Learned estimates of DFT results (not simulated directly):

formula  symmetry  functional  Debye temperature T_D [K]
AlMn2O6Ta  R3, #146  ML-r²SCAN+U  570
Al3FeGa6Mg48Pu3  I4mm, #107  ML-r²SCAN  366
Sc2Be9Zn9Si3Ge3  Pmmm  ML-r²SCAN  503
Cd3Cl2Te2  I213, #199  ML-r²SCAN+rVV10  137